Machine-learning estimates, not calculations

LaMg₃ (111) on a NbGa₃ (001) substrate | ML-predicted r²SCAN+rVV10 | work of separation W_sep: 2.18 J m⁻²
Rb₂O (110) on a CsPbF₃ (100) substrate | ML-predicted r²SCAN+rVV10 | work of separation W_sep: 0.8 J m⁻²
PtGeSe (010) on a NiO (100) substrate | ML-predicted r²SCAN+rVV10 | work of separation W_sep: 1 J m⁻²
Fe (100) on a FeAl₃Si₂ (001) substrate | ML-predicted r²SCAN+rVV10 | work of separation W_sep: 4.17 J m⁻²
P4/nmm SrHCl(001) on P63/mmc BN(0001) | ML-predicted r²SCAN+rVV10 | work of separation W_sep: 0.22 J m⁻²
F-43m BeSe(100) on P-4m2 AlGaAs2(001) [zincblende (100)] | ML-predicted r²SCAN+rVV10 | work of separation W_sep: 0.9 J m⁻²
Ni₂Ge (100) on a TiSi₂ (021) [Cmcm] substrate | ML-predicted r²SCAN+rVV10 | work of separation W_sep: 2.92 J m⁻²
Rh(111) on TaN(11−20) (ε-TaN structure) | ML-predicted r²SCAN+rVV10 (remark: this method has passed no lab check, and failed one on pairs that react) | work of separation W_sep: 2.95 J m⁻²